Estimated by a model fitted to DFT

According to ML-predicted r²SCAN+rVV10, P63/mmc Os(10-11) on Fd-3m YRh2(100) has a work of separation of 4.51 J/m².
According to ML-predicted r²SCAN+rVV10, Fm-3m LaSe(100)/I-43d Cu₁₅Si₄(100) has a work of separation of 1.7 J/m².
According to ML-predicted r²SCAN+rVV10, Fm-3m NiSi2(110) on Pnma Ni3B(001) has a work of separation of 3.88 J/m².
At the ML-predicted r²SCAN+rVV10 level, Pm-3m PrMg(100)/R-3m LiPb(10-11) shows a work of separation of 1.67 J/m².
According to ML-predicted r²SCAN+rVV10, P6₃/mmc NiSb(0001)/P-3m1 ThCu₂P₂(0001) (remark: this method failed a lab check: work of separation) has a work of separation of 2.85 J/m².
At the ML-predicted r²SCAN+rVV10 level, Pm-3m PrMg(111)/Pnnm CrB₄(001) shows a work of separation of 3.13 J/m².
According to ML-predicted r²SCAN+rVV10, Pm-3m CuAu₃(110)/P6₃/m Nb₃Se₄(10-10) has a work of separation of 1.53 J/m².
According to ML-predicted r²SCAN+rVV10, Pnma TiSi(110)/I4/mmm Dy₂O₂Te(102) (remark: this method failed a lab check: work of separation) has a work of separation of 1.31 J/m².
According to ML-predicted r²SCAN+rVV10, I-42m V3S(110) on P42/mnm MnF2(110) (remark: this method failed a lab check: work of separation) has a work of separation of 1.47 J/m².
According to ML-predicted r²SCAN+rVV10, P4/mcc TaTe₄(110)/Fm-3m KF(100) (remark: this method failed a lab check: work of separation) has a work of separation of 0.16 J/m².
At the ML-predicted r²SCAN+rVV10 level, Pm-3m SrTl(100) on Pm-3n W(100) shows a work of separation of 2.7 J/m².
According to ML-predicted r²SCAN+rVV10, Fm-3m Th(111)/Cmcm TiSi₂(021) has a work of separation of 2.85 J/m².
According to ML-predicted r²SCAN+rVV10, R3m GeTe(11-20)/I4/mmm KrF₂(101) has a work of separation of 1.8 J/m².
According to ML-predicted r²SCAN+rVV10, P6/mmm ThNi₂(0001)/Pbcn MgTe₂O₅(010) (remark: this method failed a lab check: work of separation) has a work of separation of 4.57 J/m².
According to ML-predicted r²SCAN+rVV10, P6/mmm TaB₂(10-11)/R-3c LaAlO₃(10-14) (remark: this method failed a lab check: work of separation) has a work of separation of 1.63 J/m².
At the ML-predicted r²SCAN+rVV10 level, I4/m Ti₅Te₄(110)/Pbcn FeAl₃Si₂(100) shows a work of separation of 0.87 J/m².